Estimates, from a fitted model

ML-estimated band-gap energy [eV]:
Ca3MoCl2O5 = 4.0
LuFO (P4/nmm, #129) = 7.1
Na7Ag5S6 = 2.2
KCaNiB5O10 = 3.9
Ca3.5Lu0.5Bi3 = 0.31
NaTlSe2 = 1.5
Si0.97Ge0.03C = 2.8
NaNb2InS10 = 1.8
SrCoSe0.97O0.03F = 1.2
Cd6S5Br2 = 2.3
KTb2CuSe4 = 1.6
Si3.25Ge0.75As4Ru = 1.2
NiI0.1Cl1.9 = 3.2
NaCe2TlSe4 (Cmcm) = 1.8
N0.15As0.85 = 0.9
Ba4Sc3AgO9 = 3.8
LiInTe1.96S0.04 = 1.8
Cs2AgBiBr5.4I0.6 = 2.2
FO2YZn = 5.1
Cd0.84Be0.0384Hg0.0016Mg0.12Se = 2.0
NiC2(ON)2 = 3.4
TiBr0.13Cl0.87O = 1.9
ordered Zn0.5Cd1.5SeCl2 = 2.8
Ba0.8Cd0.2ZnGeSe4 = 2.4
RbFe2Br5 = 2.9
Sb2.6864As0.2336In0.02Te1.01Se1.73S0.32 = 0.60
NaCr(SO3)2 = 2.9
KInHf3O8 = 4.8
La0.97Co0.03N = 1.4
Mg3CuTe5 = 0.77
TlSbP2S6 = 2.3
Cu3As0.8P0.2Se4 = 0.77